# Properties predicted by machine learning for materials that may not exist

CrRb3Cl6 (P-31c, no. 163) / ML-r2SCAN+U (remark: without LO-TO splitting) / highest Γ-point phonon frequency 332 cm-1
KCN3 (P1, no. 1) / ML-DFT-HSE06 (remark: without LO-TO splitting) / highest Γ-point phonon frequency 2108 cm-1